Approximate values from a learned model for known or invented materials (not simulated directly):

[ML-HSE06] K11Ba3Ca3Y3Hf2Te20 (R3): estimated E_gap = 2.1 eV
[ML-HSE06] amorphous Te63Sc37 oxide (remark: a learned potential made the glass): estimated band gap including tail states = 3.7 eV
[ML-HSE06+SOC] Al0.25In0.75As/In0.5Al0.5As0.1875Sb0.8125 interface (substrate: AlSb(110)) (remark: this method failed a lab check): ΔE_v (In0.75Al0.25As relative to In0.5Al0.5As0.1875Sb0.8125) = -0.4 eV
[an ML model of the study of adsorption in HSE06 (starting from r2SCAN+rVV10's structures)] Ga5As3S3(100) surface (Cm): E_ads of CO (HSE06) = -0.2 eV
[ML-r²SCAN] Fe5Sn(010) surface (C2/m): specific surface energy = 1.9 J m⁻²
[ML-HSEsol] Na2Gd2Y2O3NI5 (C2/m): estimated E_gap = 3.1 eV
[ML-HSE06] LaPdF7 (P2_1/c): estimated E_gap = 4.2 eV
[ML-r²SCAN] orthorhombic DyRhO3(210) surface: specific surface energy = 1.9 J m⁻²
[ML-r2SCAN+rVV10] Sc4SnTe3(01-15) surface (R-3m): electron work function = 3.5 eV
[ML-r²SCAN] TiIr on top of ZnTe (001): interfacial energy σ = 0.9 J m⁻²
[ML-r²SCAN] CaZnSnMoO7 (P-1): average electron effective mass = 1.9 m_0
[ML-PBEsol] DyY4Ag2SnGe3 (Cm): compression modulus = 81 GPa